Sn4As3Se (I4/mmm) / ML-r2SCAN meta-GGA / elastic stiffness C44 21.2 GPa
Ho2Sc3Cu2Au2 (P2/m) / ML-r2SCAN meta-GGA / elastic stiffness C44 31.8 GPa
Ca2Ag2SbP (P-6m2) / ML-r2SCAN+rVV10 / elastic stiffness C44 25.7 GPa
Rh2AlBr (P-6m2) / ML-r2SCAN meta-GGA / elastic stiffness C44 16.3 GPa
RbGdW2O8 (C2/c) / ML-r2SCAN meta-GGA / elastic stiffness C44 47.8 GPa
Rb3BMo2O7F4 (Imma) / ML-r2SCAN meta-GGA / elastic stiffness C44 11.2 GPa
ordered Hf0.5Ti0.5V2 (R3m) / ML-r2SCAN meta-GGA / elastic stiffness C44 14.2 GPa
CaMn3O(AsO4)3 (P4/mmm) / ML-r2SCAN+U / elastic stiffness C44 54.9 GPa
Nb4Mg5Ni (C2/m) / ML-r2SCAN meta-GGA / elastic stiffness C44 53.0 GPa
Ni3In2Bi5 (P4/mmm) / ML-r2SCAN+rVV10 / elastic stiffness C44 13.7 GPa
La2RhNi3Si4 (P-4m2) / ML-r2SCAN meta-GGA / elastic stiffness C44 94.0 GPa
La4PdAu3 (Pmm2) / ML-r2SCAN meta-GGA / elastic stiffness C44 20.2 GPa
C3H10Br3HgN (P21/c) / ML-r2SCAN+rVV10 / elastic stiffness C44 5.5 GPa
Ca2AlNi2Ge3Pd10 (I-42d) / ML-r2SCAN meta-GGA / elastic stiffness C44 52.2 GPa
Zn3Sb4O (P21/c) / ML-r2SCAN+rVV10 / elastic stiffness C44 20.4 GPa
Ca2Rh2InAl (Cmmm) / ML-r2SCAN meta-GGA / elastic stiffness C44 31.4 GPa
ScCo2Si2 (P-3m1) / ML-r2SCAN meta-GGA / elastic stiffness C44 106.7 GPa
LaYb3Sc4 (I4/mmm) / ML-r2SCAN meta-GGA / elastic stiffness C44 30.5 GPa
BiMoO4F (C2/m) / ML-r2SCAN meta-GGA / elastic stiffness C44 6.4 GPa
La2Ir (Fm-3m) / ML-r2SCAN meta-GGA / elastic stiffness C44 11.1 GPa
CeRuGe (P4/nmm) / ML-r2SCAN meta-GGA / elastic stiffness C44 27.0 GPa
Ca4Cu5Bi4 (Cm) / ML-r2SCAN meta-GGA / elastic stiffness C44 33.3 GPa
Sc2MnSr3 (P63/mmc) / ML-r2SCAN meta-GGA / elastic stiffness C44 11.9 GPa
Lu5Hf2O12 (C2/m) / ML-r2SCAN meta-GGA / elastic stiffness C44 67.1 GPa
CaPt3B (P4mm) / ML-r2SCAN meta-GGA / elastic stiffness C44 34.1 GPa
Ba5IrAg2 (C2/c) / ML-r2SCAN meta-GGA / elastic stiffness C44 8.0 GPa
Yb3RhPd2Sn3 (P-62m) / ML-r2SCAN meta-GGA / elastic stiffness C44 42.8 GPa
Y3Co3Si7 (Amm2) / ML-r2SCAN meta-GGA / elastic stiffness C44 74.4 GPa
Th7Zn9Pt3 (P4/mmm) / ML-r2SCAN+rVV10 / elastic stiffness C44 42.4 GPa
Cs2Na3V5Te20 (C2/m) / ML-r2SCAN+rVV10 / elastic stiffness C44 10.1 GPa
Ti5AlSb3 (Pnma) / ML-r2SCAN meta-GGA / elastic stiffness C44 59.4 GPa
CoBON (Pmc21) / ML-r2SCAN meta-GGA / elastic stiffness C44 111.8 GPa